Surrogate-model predictions

formula & method & remark & result \\
\hline
P-3m1 TiSe2(0001) on C2/m Pt3Si(110) & ML-r2SCAN+rVV10 & - & separation work 1.05 J/m^2 \\
tetragonal TaP(001) covered by hexagonal Nb3Se4(10-10) & ML-r2SCAN+rVV10 & - & separation work 2.87 J/m^2 \\
Fm-3m Rb2Se(110) on Cc Ga2Se3(010) & ML-r2SCAN+rVV10 & - & separation work 0.9 J/m^2 \\
tetragonal AgInSe2(101) covered by cubic CoSi(110) & ML-r2SCAN+rVV10 & this method failed a lab check: work of separation & separation work 1.23 J/m^2 \\
rhombohedral NaNO3(10-14) covered by rhombohedral LaCuO3(01-12) & ML-r2SCAN+rVV10 & this method failed a lab check: work of separation & separation work 0.82 J/m^2 \\
hexagonal CdBr2(0001) covered by tetragonal Pt2Si(101) & ML-r2SCAN+rVV10 & this method failed a lab check: work of separation & separation work 0.49 J/m^2 \\
Fm-3m Th(100) on Pbam Ti9Se2(010) & ML-r2SCAN+rVV10 & - & separation work 2.54 J/m^2 \\
monoclinic ZrS3(001) covered by hexagonal Sm(0001) & ML-r2SCAN+rVV10 & this method failed a lab check: work of separation & separation work 2.57 J/m^2 \\
Pca21 ZrO2(210) on Pnma SrCO3(001) & ML-r2SCAN+rVV10 & - & separation work 1.41 J/m^2 \\
orthorhombic Sb2S3(100) covered by orthorhombic Bi2GeO5(100) & ML-r2SCAN+rVV10 & - & separation work 0.31 J/m^2 \\
cubic ZnSe(110) covered by cubic Ti3InN(100) & ML-r2SCAN+rVV10 & this method failed a lab check: work of separation & separation work 1.64 J/m^2 \\
orthorhombic CaTiO3(010) covered by cubic Ni3Ge(100) & ML-r2SCAN+rVV10 & this method failed a lab check: work of separation & separation work 2.27 J/m^2 \\
orthorhombic CoAsS(100) covered by orthorhombic Cr3C2(001) & ML-r2SCAN+rVV10 & this method failed a lab check: work of separation & separation work 3.14 J/m^2 \\
monoclinic Cu2GeS3(010) covered by rhombohedral Ba3W2O9(01-12) & ML-r2SCAN+rVV10 & - & separation work 0.68 J/m^2 \\
trigonal SrMg2As2(10-11) covered by rhombohedral Ti8C5(01-12) & ML-r2SCAN+rVV10 & this method failed a lab check: work of separation & separation work 1.05 J/m^2 \\
P6/mmm LaZn5(10-10) on P4/nmm LaSF(001) & ML-r2SCAN+rVV10 & this method failed a lab check: work of separation & separation work 1.18 J/m^2 \\
orthorhombic Ag2SiO3(001) covered by tetragonal Nb3Si2(110) & ML-r2SCAN+rVV10 & this method failed a lab check: work of separation & separation work 3.3 J/m^2 \\
monoclinic TaSb2(10-1) covered by hexagonal SrAg5(10-10) & ML-r2SCAN+rVV10 & - & separation work 1.64 J/m^2 \\
P6/mmm YSi2(11-20) on C2/c NdNbO4(010) & ML-r2SCAN+rVV10 & this method failed a lab check: work of separation & separation work 0.92 J/m^2 \\
orthorhombic PtGe2(101) covered by cubic YB12(111) & ML-r2SCAN+rVV10 & - & separation work 2.45 J/m^2 \\
hexagonal AlB2(10-11) covered by tetragonal MoB(001) & ML-r2SCAN+rVV10 & - & separation work 2.99 J/m^2 \\
TiO2(112) [I41/amd] covered by tetragonal InGaP2(112) [zincblende (110)] & ML-r2SCAN+rVV10 & - & separation work 0.36 J/m^2 \\
hexagonal Er(10-10) covered by orthorhombic PtSi(100) & ML-r2SCAN+rVV10 & - & separation work 3.79 J/m^2 \\
trigonal La2O2Se(0001) covered by cubic BeSe(111)A & ML-r2SCAN+rVV10 & - & separation work 1.56 J/m^2 \\
cubic HfC(100) covered by orthorhombic Hf3AlN(001) & ML-r2SCAN+rVV10 & - & separation work 2.93 J/m^2 \\
tetragonal TaAs(103) covered by cubic Li(110) & ML-r2SCAN+rVV10 & - & separation work 1.96 J/m^2 \\
Pb(111) on Ti-ended Ti2GaC(0001) (211 MAX structure) & ML-r2SCAN+rVV10 & this method has passed no lab check, and failed one on pairs that react & ideal work of separation (W_sep) 2.79 J/m^2 \\
Pt(001) deposited on K-terminated cubic perovskite-structured KMgF3(001) & ML-r2SCAN+rVV10 & this method failed a lab check: a work of adhesion's change between two substrates & ideal work of separation (W_sep) 0.43 J/m^2 \\
tetragonal NbIr(110) covered by cubic K(100) & ML-r2SCAN+rVV10 & - & separation work 1.09 J/m^2 \\
tetragonal CuBS2(101) covered by orthorhombic CdP2(010) & ML-r2SCAN+rVV10 & - & separation work 0.85 J/m^2 \\
cubic ThTe(100) covered by cubic Nb(111) & ML-r2SCAN+rVV10 & - & separation work 3.58 J/m^2 \\
hexagonal CdSe(10-10) covered by cubic PbSe(100) & ML-r2SCAN+rVV10 & - & separation work 0.4 J/m^2 \\